{"formula": "Fe(110) on V-terminated V₃Si(001) (A15 structure)", "xc": "ML-r2SCAN+rVV10", "interfacial distance [Å]": 1.77}
{"formula": "Pd(001) on TaB(111) (CrB structure)", "xc": "ML-r2SCAN+rVV10", "interfacial distance [Å]": 1.68}
{"formula": "AgMg(110) on O-ended PtCoO2(0001) (delafossite structure)", "xc": "ML-r2SCAN+rVV10", "interfacial distance [Å]": 1.65}
{"formula": "Co(0001) on Nb₂C(0001) (anti-CdI2 structure)", "xc": "ML-r2SCAN+rVV10", "interfacial distance [Å]": 2.24}
{"formula": "TiN(001) on CaO(110) (rock salt structure)", "xc": "ML-r2SCAN+rVV10", "interfacial distance [Å]": 2.24}
{"formula": "Au(111) on Ga-terminated Ti₂GaC(0001) (211 MAX structure)", "xc": "ML-r2SCAN+rVV10", "interfacial distance [Å]": 2.15}
{"formula": "Rh(111) on Mo₂C(110) (ζ-Fe2N structure)", "xc": "ML-r2SCAN+rVV10", "interfacial distance [Å]": 1.79}
{"formula": "K(110) on Nb₂C(011̄1) (anti-CdI2 structure)", "xc": "ML-r2SCAN+rVV10", "interfacial distance [Å]": 2.93}
{"formula": "Re(0001) on V-ended V2AlC(0001) (211 MAX structure)", "xc": "ML-r2SCAN+rVV10", "interfacial distance [Å]": 2.25}
{"formula": "Re(0001) on NiGe(011) (MnP structure)", "xc": "ML-r2SCAN+rVV10", "interfacial distance [Å]": 1.96}
{"formula": "La(111) on OsB₂(210) (ruthenium diboride structure)", "xc": "ML-r2SCAN+rVV10", "interfacial distance [Å]": 1.44}
{"formula": "CuZn(110) on B-terminated Mo₂B(001) (CuAl2 structure)", "xc": "ML-r2SCAN+rVV10", "interfacial distance [Å]": 1.55}
{"formula": "CuAu(101) on Ti-terminated Ti₃SiC₂(0001) (312 MAX structure)", "xc": "ML-r2SCAN+rVV10", "interfacial distance [Å]": 2.21}
{"formula": "Ag(001) on Ru-terminated RuSi(111) (caesium chloride structure)", "xc": "ML-r2SCAN+rVV10", "interfacial distance [Å]": 1.91}
{"formula": "TiN(001) on B-ended VB2(0001) (aluminium diboride structure)", "xc": "ML-r2SCAN+rVV10", "interfacial distance [Å]": 2.26}
{"formula": "V(110) on Pd-terminated PdCoO₂(0001) (delafossite structure)", "xc": "ML-r2SCAN+rVV10", "interfacial distance [Å]": 1.93}
{"formula": "Ni(111) on Ga-terminated Ti₂GaC(0001) (211 MAX structure)", "xc": "ML-r2SCAN+rVV10", "interfacial distance [Å]": 1.96}
{"formula": "Ti(0001) on W2C(111) (ζ-Fe2N structure)", "xc": "ML-r2SCAN+rVV10", "interfacial distance [Å]": 1.30}
{"formula": "Pb(001) on MgTiO₃(0001) (ilmenite structure)", "xc": "ML-r2SCAN+rVV10", "interfacial distance [Å]": 2.50}
{"formula": "Fe(110) on AlPO4(10−12) (berlinite structure)", "xc": "ML-r2SCAN+rVV10", "interfacial distance [Å]": 1.47}
{"formula": "Ag(001) on ZrSi(210) (FeB structure)", "xc": "ML-r2SCAN+rVV10", "interfacial distance [Å]": 1.93}
{"formula": "Cu(111) on K-ended KMgF3(001) (cubic perovskite structure)", "xc": "ML-r2SCAN+rVV10", "interfacial distance [Å]": 3.18}
{"formula": "Pt(001) on LaB₆(111) (calcium hexaboride structure)", "xc": "ML-r2SCAN+rVV10", "interfacial distance [Å]": 1.56}
{"formula": "Na(110) on Si-terminated Mo₃Si(110) (A15 structure)", "xc": "ML-r2SCAN+rVV10", "interfacial distance [Å]": 2.08}